Estimates for ideal, clean interfaces

Q: What does ML-predicted r²SCAN+rVV10 give for a Pnma NiSi (111)/Fm-3m LaS (100) stack?
A: The interfacial work of separation is 2.1 J m-2.

Q: What does ML-predicted r²SCAN+rVV10 give for an I4/mcm Cr$_{5}$B$_{3}$ (001)/Pnma NaMgF$_{3}$ (101) stack (remark: this method failed a lab check: work of separation)?
A: The interfacial work of separation is 1.7 J m-2.

Task: estimate the ML-predicted r²SCAN+rVV10 result for a Fm-3m YB$_{12}$ (110)/P6$_{3}$/mmc Ti$_{2}$GaN (0001) stack.
Answer: interfacial work of separation 5.7 J m-2

Q: What does ML-predicted r²SCAN+rVV10 give for C2/c Pd5B2(201) on Pm-3m Ni3Ge(111)?
A: The interfacial work of separation is 3.5 J m-2.

Q: What does ML-predicted r²SCAN+rVV10 give for a P4/mmm TiAl (101)/P4/mmm TiAlN$_{2}$ (110) [rock salt (100)] stack?
A: The interfacial work of separation is 1.9 J m-2.

Task: estimate the ML-predicted r²SCAN+rVV10 result for a P6$_{3}$/mmc V$_{2}$GaC (0001)/P-3m1 PtSe$_{2}$ (0001) stack.
Answer: interfacial work of separation 2.5 J m-2

Task: estimate the ML-predicted r²SCAN+rVV10 result for a Pm-3n Nb$_{3}$Sn (111)/R-3m NiBr$_{2}$ (0001) stack (remark: this method failed a lab check: work of separation).
Answer: interfacial work of separation 0.6 J m-2

Task: estimate the ML-predicted r²SCAN+rVV10 result for Fm-3m YSe(100) on Pm-3m ScAl3(100).
Answer: interfacial work of separation 1.8 J m-2

Q: What does ML-predicted r²SCAN+rVV10 give for a C2/m In$_{2}$Si$_{2}$O$_{7}$ (010)/Fm-3m RbBr (100) stack?
A: The interfacial work of separation is 0.8 J m-2.

Q: What does ML-predicted r²SCAN+rVV10 give for a Fd-3m Ti$_{2}$C (111)/P6$_{3}$/mmc Ti$_{2}$InN (0001) stack?
A: The interfacial work of separation is 5.5 J m-2.

Task: estimate the ML-predicted r²SCAN+rVV10 result for a Fm-3m Fe$_{3}$Si (100)/Fm-3m NaCl (100) stack (remark: this method failed a lab check: work of separation).
Answer: interfacial work of separation 0.5 J m-2

Task: estimate the ML-predicted r²SCAN+rVV10 result for Pm-3m Rb3AuO(110) on I-42d ZnSnP2(110).
Answer: interfacial work of separation 0.9 J m-2